Estimates for ideal, clean interfaces

P63/mmc Mo2GaC(0001) on Im-3m Cr(100)
functional: ML-estimated r²SCAN+rVV10
work of separation: 4.3 J/m²

orthorhombic AuSn4(010) on antiperovskite Ti3AlC(100)
functional: ML-estimated r²SCAN+rVV10
work of separation: 2.34 J/m²

Sr-terminated orthorhombic perovskite-type SrHfO3(101)/In(101) interface
functional: ML-estimated r²SCAN+rVV10
remark: this method failed a lab check: a work of adhesion's change between two substrates
work of separation: 0.71 J/m²

monazite-type LaPO4(001)/Al(111) interface
functional: ML-estimated r²SCAN+rVV10
remark: this method failed a lab check: a work of adhesion's change between two substrates
work of separation: 0.74 J/m²

C15 PrMg2(110) on bcc Mo(110)
functional: ML-estimated r²SCAN+rVV10
work of separation: 3.06 J/m²

Fm-3m ErSb(100) on R-3m Ti5Al2C3(0001)
functional: ML-estimated r²SCAN+rVV10
work of separation: 2.5 J/m²

fcc Rh(110) on cubic Nb3Sn(100)
functional: ML-estimated r²SCAN+rVV10
work of separation: 5.63 J/m²

rhombohedral BiFeO3(11-20) on cubic Pr2O3(110)
functional: ML-estimated r²SCAN+rVV10
work of separation: 1.84 J/m²

hexagonal C(0001) on monoclinic Co2Al9(001)
functional: ML-estimated r²SCAN+rVV10
work of separation: 0.35 J/m²

P3121 GaAsO4(01-12) on Pmc21 ScAlN2(110) [wurtzite (10-10)]
functional: ML-estimated r²SCAN+rVV10
work of separation: 2.08 J/m²

Pm-3m PrB6(111) on P-3m1 Ti2O(10-10)
functional: ML-estimated r²SCAN+rVV10
work of separation: 4.2 J/m²

Fm-3m PbF2(111) on F-43m CuCl(100)
functional: ML-estimated r²SCAN+rVV10
work of separation: 0.48 J/m²

cubic NbO(110) on perovskite SrBiO3(010)
functional: ML-estimated r²SCAN+rVV10
remark: this method failed a lab check: work of separation
work of separation: 3.64 J/m²

Fd-3m YNi2(111) on Fm-3m ZrO2(111)
functional: ML-estimated r²SCAN+rVV10
remark: this method failed a lab check: work of separation
work of separation: 1.99 J/m²

cubic Laves phase ScNi2(111) on cubic Fe(111)
functional: ML-estimated r²SCAN+rVV10
work of separation: 3.95 J/m²

tetragonal NdOBr(001) on tetragonal Ba2ZnN2(001)
functional: ML-estimated r²SCAN+rVV10
work of separation: 0.45 J/m²

orthorhombic CoGe2(201) on tetragonal CoSn2(110)
functional: ML-estimated r²SCAN+rVV10
work of separation: 1.6 J/m²

bcc Mo(111) on cubic HoTl(111)
functional: ML-estimated r²SCAN+rVV10
work of separation: 3.22 J/m²

rhombohedral MoB2-type MoB2(10−14)/Sr(111) interface
functional: ML-estimated r²SCAN+rVV10
remark: this method has passed no lab check, and failed one on pairs that react
work of separation: 2.22 J/m²

Pnma Ru2Si(001) on I-42d CuInS2(103)
functional: ML-estimated r²SCAN+rVV10
remark: this method failed a lab check: work of separation
work of separation: 2.41 J/m²

GeO2(101) (rutile type)/CuAu(101) interface
functional: ML-estimated r²SCAN+rVV10
remark: this method failed a lab check: a work of adhesion's change between two substrates
work of separation: 1.04 J/m²

tetragonal ZrAl3(001) on cubic Co2MnSi(111)
functional: ML-estimated r²SCAN+rVV10
work of separation: 4.01 J/m²

cubic GaSb(110) on cubic TiPtGe(100)
functional: ML-estimated r²SCAN+rVV10
work of separation: 1.53 J/m²

AuCu3-type TmIn3(100) on cubic GeTe(100)
functional: ML-estimated r²SCAN+rVV10
remark: this method failed a lab check: work of separation
work of separation: 1.24 J/m²